Properties predicted by machine learning for known or invented materials (not simulated directly):

Calculations on Hf2Th2Ag (I4/mmm) with ML-r²SCAN yield an interband ε2 (1.5 eV) of 34.3. Calculations on tetragonal Zr2AuAl (#139) with ML-r²SCAN yield an interband ε2 (1.5 eV) of 17.4. With ML-r²SCAN, we obtain for tetragonal Mg6AlZn3In2 (#123) an interband ε2 (1.5 eV) of 16.5. Calculations on orthorhombic Ca3Ni3Ge2 (#62) with ML-r²SCAN yield an interband ε2 (1.5 eV) of 21.0.